Estimated by a model fitted to DFT

* cubic Cu₃Au(100) with a C15 YPt₂(110) overlayer: surrogate r2SCAN+rVV10 work of separation W_sep 3.19 J m⁻²
* rhombohedral MnTiO₃(011̄2) with an orthorhombic AlGaN₂(100) [wurtzite (11-20)] overlayer: surrogate r2SCAN+rVV10 work of separation W_sep 3.17 J m⁻²
* cubic HoTl(111) with a hexagonal NbSe₂(0001) overlayer: surrogate r2SCAN+rVV10 work of separation W_sep 1.9 J m⁻²
* cubic CsBr(100) with a hexagonal GdInO₃(101̄0) overlayer: surrogate r2SCAN+rVV10 work of separation W_sep 0.51 J m⁻²
* Pm-3m ThRh3(110) on Pm-3m Sr3BiN(110): surrogate r2SCAN+rVV10 (remark: this method failed a lab check: work of separation) work of separation W_sep 2.21 J m⁻²
* R-3m BaNiF6(11-20) on P4/ncc Sr3SiO5(101): surrogate r2SCAN+rVV10 work of separation W_sep 1.29 J m⁻²
* trigonal BaMg₂Bi₂(0001) with a β-PbF₂(110) overlayer: surrogate r2SCAN+rVV10 work of separation W_sep 0.95 J m⁻²
* P-6m2 WN(10-10) on Pm-3m CoGa(111): surrogate r2SCAN+rVV10 work of separation W_sep 3.14 J m⁻²
* fluorite-type NiSi₂(110) with a cubic Fe₄N(110) overlayer: surrogate r2SCAN+rVV10 work of separation W_sep 3.67 J m⁻²
* cubic AgBr(100) with an orthorhombic BaTiO₃(010) overlayer: surrogate r2SCAN+rVV10 work of separation W_sep 0.56 J m⁻²
* C2/m Nb6C5(11-1) on Fm-3m Au(100): surrogate r2SCAN+rVV10 work of separation W_sep 3.15 J m⁻²
* hexagonal PtSn(101̄0) with a tetragonal NbTe₄(100) overlayer: surrogate r2SCAN+rVV10 work of separation W_sep 0.7 J m⁻²